Surrogate-model predictions

With ML-estimated r2SCAN+rVV10, we obtain for Au(001) on OsB2(110) (ruthenium diboride structure) (remark: this method has passed no lab check, and failed one on pairs that react) an ideal work of separation of 2.78 J/m².